Estimates for ideal, clean interfaces

Pm-3m TiRe(111) on Cmce LaOS(110); ML-predicted r2SCAN+rVV10 (remark: this method failed a lab check: work of separation); work of separation (WoS): 2.8 J/m²
Pd4S (110) (P-421c) grown on WC (10-11) (P-6m2); ML-predicted r2SCAN+rVV10; work of separation (WoS): 4.33 J/m²
ScRh3 (111) (Pm-3m) grown on HfW2 (111) (Fd-3m); ML-predicted r2SCAN+rVV10; work of separation (WoS): 5.49 J/m²
Pm-3m RuAl(110) on Fm-3m BaF2(111); ML-predicted r2SCAN+rVV10 (remark: this method failed a lab check: work of separation); work of separation (WoS): 0.59 J/m²